Calculated results with some random noise added

A vacancy–silicon defect pair (VO–SiIn) in bixbyite indium oxide was studied in approximate HSE06, where its binding energy (positive if they attract) (between neutral defects) equals 0.24 eV.
Within approximate HSE06, a tantalum–lutetium defect pair (TaHf–LuHf) in monoclinic hafnium oxide [P21/c] is found to have a binding energy (positive if they attract) (Lu_Hf(-1) + Ta_Hf(0) → Lu_Hf–Ta_Hf(-1)) of 0.46 eV.
Within approximate HSE06, diffusion of interstitial argon in ordered Hf0.5Zr0.5O2 [Pc] (ordered ferroelectric, q=0) (remark: r2SCAN's barrier changed by -0.35 eV from the smaller supercell to the larger, so it may not be converged in the cell's size) is found to have a migration barrier (along [0 0 1]) of 1 eV.
A titanium–gallium defect pair (TiSi–GaSi) in 4H-silicon carbide was studied in approximate HSE06, where its binding energy (positive if they attract) (Ga_Si(-1) + Ti_Si(0) → Ga_Si–Ti_Si(-1)) equals 0.2 eV.
A vacancy–fluorine defect pair (VS–FS) in molybdenite (molybdenum disulfide) [P63/mmc] was studied in approximate HSE06 (remark: at or just beyond a band edge in HSE06), where its transition level above valence band (-1/-2) equals 1.49 eV.
Within approximate HSE06, diffusion of interstitial iron in SnO2 (tin dioxide) [P42/mnm] (rutile, q=+3, unpaired electrons: 5) is found to have a migration barrier (along [0 0 1]) of 0.04 eV.
A vacancy–scandium defect pair (VN–ScAl) in wurtzite aluminum nitride [P63mc] was studied in approximate HSE06, where its transition level above valence band (-1/-2) equals 4.89 eV.
Within approximate HSE06, a vacancy–carbon defect pair (VSi–CSi) in zincblende Si0.5Ge0.5 (atomically ordered alloy) (remark: C_Si–v_Si(+2) can rearrange into a lower defect; C_Si–v_Si can rearrange into a lower defect; at or just beyond a band edge in HSE06) is found to have a transition level above valence band (+2/+1) of 0.13 eV.
Within approximate HSE06, a nitrogen–carbon defect pair (NO–CO) in alpha-alumina is found to have a binding energy (positive if they attract) (C_O(0) + N_O(-1) → C_O–N_O(-1)) of 0.83 eV.
Within approximate HSE06, a carbon–arsenic defect pair (C_i–As_Si) in diamond cubic silicon [Fd-3m] is found to have a binding energy (positive if they attract) (between neutral defects) of 0.84 eV.
Within approximate HSE06, a hydrogen–vacancy defect pair (H_i–V_O) in tetragonal strontium titanate [I4/mcm] (remark: sensitive to the host's soft mode; the perfect host can distort, which the reference lacks) is found to have a binding energy (positive if they attract) (v_O(+2) + H_i(+1) → v_O–H_i(+3)) of -0.02 eV.
Within approximate HSE06, a vacancy–tungsten defect pair (VIn–WIn) in InGaZnO4 (IGZO) [P2/m] (atomically ordered alloy) (remark: W_In(+3) may not be converged) is found to have a binding energy (positive if they attract) (W_In(+3) + v_In(-2) → W_In–v_In(+1)) of 2.92 eV.
Co migration by the interstitial mechanism in BN [P63/mmc] (hexagonal, charge +1, unpaired electrons: 2) was studied in approximate HSE06, where its migration barrier (within the (0 0 1) plane) equals 0.64 eV.
Within approximate HSE06, As on B's site next to Si on B's site in cubic BAs [F-43m] is found to have a binding energy (positive if they attract) (As_B(+2) + Si_B(+1) → As_B–Si_B(+3)) of -0.68 eV.
Within approximate HSE06, Ca on Ga's site next to Ca on Ga's site in wurtzite GaN [P63mc] is found to have a transition level above valence band (-1/-2) of 1.05 eV.
Within approximate HSE06, a vacancy–tin defect pair (VGa–SnGa) in zincblende gallium arsenide [F-43m] (remark: Sn_Ga–v_Ga can rearrange into a lower defect; v_Ga can rearrange into a lower defect) is found to have a binding energy (positive if they attract) (Fermi level at mid-gap) of 0.94 eV.
Within approximate HSE06, a strontium–hafnium defect pair (SrLa–HfAl) in rhombohedral lanthanum aluminate is found to have a binding energy (positive if they attract) (between neutral defects) of 4.81 eV.
Within approximate HSE06, a silicon–phosphorus defect pair (SiC–PC) in diamond (carbon) is found to have a binding energy (positive if they attract) (between neutral defects) of -1.72 eV.
A lithium–calcium defect pair (LiGa–CaGa) in monoclinic gallium oxide was studied in approximate HSE06, where its binding energy (positive if they attract) (Ca_Ga(-1) + Li_Ga(+1) → Ca_Ga–Li_Ga(0)) equals 1.35 eV.
Zr on Y's site next to a vacancy of O in cubic Y2O3 [Ia-3] was studied in approximate HSE06, where its binding energy (positive if they attract) (Zr_Y(+1) + v_O(0) → Zr_Y–v_O(+1)) equals 0.32 eV.
A silicon–nitrogen defect pair (SiSc–NO) in cubic scandium oxide was studied in approximate HSE06, where its binding energy (positive if they attract) (N_O(+4) + Si_Sc(+1) → N_O–Si_Sc(+5)) equals 0.34 eV.
Within approximate HSE06, an oxygen–carbon defect pair (O_i–C_Si) in β-silicon nitride [P63/m] (remark: C_Si–O_i can rearrange into a lower defect; the host may rearrange around O_i(-2)) is found to have a binding energy (positive if they attract) (Fermi level at mid-gap) of 1.33 eV.
Mg on Si's site next to Zr on Si's site in alpha-quartz SiO2 [P3221] was studied in approximate HSE06 (remark: Mg_Si–Zr_Si(0) has rearranged away from the named sites; the host may rearrange around Mg_Si–Zr_Si(0); the host may rearrange around Mg_Si(+1); a lower state of Mg_Si(+1) may be missing), where its binding energy (positive if they attract) (Fermi level at the valence band's top) equals 0.67 eV.